Calculated results with some random noise added

- ZnTe (F-43m), silicon migration by the interstitial mechanism, zinc-blende, charge +2: approximate r2SCAN long-range migration barrier (in all three dimensions) 1.28 eV
- La2O3 (P-3m1), Li_i in the +1 charge state, hexagonal: approximate r2SCAN (remark: The lowest form's or the saddle's largest moves, in the smaller cell and then in HSE06, add up to over 0.8 Å, so HSE06's value is less sure) activation energy for migration (within the (0 0 1) plane) 0.14 eV
- SiGe (F-43m), Ru interstitial, q = 0, ordered zinc-blende, unpaired electrons: 2: approximate HSE06 (remark: The search reached its limit of time before it had tried every likely hop, so a lower path is likelier than usual) migration barrier (in all three dimensions) 1.11 eV
- Al2O3 (R-3c), vacancy-mediated C diffusion, corundum, on O's site, paired with a vacancy of O, charge -2: approximate HSE06 (remark: At the highest saddle the closed shell isn't the lowest electronic state) activation energy for migration (in all three dimensions) 4.96 eV
- bixbyite In2O3, Na interstitial, q = +1: approximate HSE06 migration barrier (in all three dimensions) 1.09 eV
- rock-salt MgO, vacancy-mediated In_Mg (V_Mg partner) in the -1 charge state: approximate r2SCAN energy barrier for diffusion (excluding formation) (in all three dimensions) 2.12 eV
- ZrO2 (P21/c), He interstitial, q = 0, monoclinic: approximate r2SCAN migration barrier (within the (1 0 0) plane) 1.85 eV
- SiC (P63mc), diffusing Hf interstitials in charge state +4, 4H: approximate r2SCAN energy barrier for diffusion (excluding formation) (within the (0 0 1) plane) 2.27 eV
- Si2N2O, C_N bound to a nearest-neighbour N vacancy with charge 0, orthorhombic: approximate HSE06 hopping barrier for long-range diffusion (along [0 0 1]) 5.66 eV
- fcc Rh, Si(Rh) diffusing via V(Rh): approximate r2SCAN migration barrier (in all three dimensions) 1.17 eV
- Co, W_Co bound to a nearest-neighbour Co vacancy, hcp: approximate r2SCAN migration enthalpy (in all three dimensions) 0.48 eV
- GeO2, Zn_i(+2), α-quartz: approximate HSE06 migration enthalpy (along [0 0 1]) 0.15 eV